Estimated by a model fitted to DFT

Task: estimate the ML-estimated HSE06 result for B occupying one Hf site as a nearest neighbour of a single C interstitial in monoclinic HfO2 (space group P21/c).
Answer: energy lowering upon pairing, B_Hf(-2) + C_i(-2) → B_Hf–C_i(-4) 1.09 eV

Q: What does ML-HSE06 give for the F_O-Fe_Al complex in theta-Al2O3 (space group C2/m)?
A: The binding energy (attraction positive) for F_O(+1) + Fe_Al(0) → F_O–Fe_Al(+1) is 0.1 eV.

Task: estimate the surrogate HSE06 result for one Cl atom in an interstitial position and Pd occupying one C site on neighbouring sites in diamond (C).
Answer: binding energy (positive if they attract) (between neutral defects) 3.41 eV

Q: What does surrogate HSE06 give for As at a site normally held by Zn with a single F atom replacing O as its nearest neighbour in wurtzite ZnO?
A: The pair binding energy at total charge +2 is -0.26 eV.

Task: estimate the ML-predicted HSE06 result for a complex of Te on the O sublattice and the Li_In substitutional defect at nearest-neighbour separation in bixbyite In2O3 (space group Ia-3).
Answer: binding energy (positive if they attract) (Li_In(0) + Te_O(+2) → Li_In–Te_O(+2)) 4.58 eV

Q: What does estimated HSE06 give for a single B vacancy in the first coordination shell of one Co atom in an interstitial position in hexagonal BN?
A: The binding energy (positive if they attract) (v_B(-2) + Co_i(+1) → v_B–Co_i(-1)) is 5.52 eV.

Q: What does ML-estimated HSE06 give for Te at a site normally held by O and one Be atom in place of a host Ga atom side by side in beta-Ga2O3 (space group C2/m)?
A: The defect-pair binding energy for Be_Ga(-1) + Te_O(+2) → Be_Ga–Te_O(+1) is 2 eV.

Q: What does estimated HSE06 give for the Nb_Al-Sn_Al complex in wurtzite AlN?
A: The energy released by the reaction Nb_Al(0) + Sn_Al(-1) → Nb_Al–Sn_Al(-1) is 0.98 eV.

Task: estimate the ML-estimated HSE06 result for the Ni interstitial adjacent to a single Mg atom replacing Si in 4H-SiC.
Answer: energy gain upon Mg_Si(-1) + Ni_i(+1) → Mg_Si–Ni_i(0) 1.97 eV

Q: What does ML-estimated HSE06 give for Be on Zr's site next to Si on Zr's site in HfZrO4 (space group Pc) (an ordered alloy)?
A: The complex binding energy, Be_Zr(+1) + Si_Zr(+1) → Be_Zr–Si_Zr(+2) is 0.93 eV.

Task: estimate the ML-predicted HSE06 result for the first-neighbour pair formed by a single Sc atom replacing Sn and a vacancy on the Sn sublattice in romarchite (SnO).
Answer: fixed-charge binding energy for Sc_Sn(+1) + v_Sn(-2) → Sc_Sn–v_Sn(-1) 0.77 eV

Q: What does ML-predicted HSE06 give for the 1NN complex of an extra N atom between lattice sites with an interstitial Li atom in wurtzite GaN (space group P63mc)?
A: The binding energy (positive if they attract) (between neutral defects) is 2 eV.